Neural-network predictions (not calculations).

NaCdBi(010) surface [Pnma] by ML-r2SCAN+rVV10 -> work function 3.71 eV
HfB2 [P6/mmm], (10-12) surface by ML-r2SCAN -> work function 3.96 eV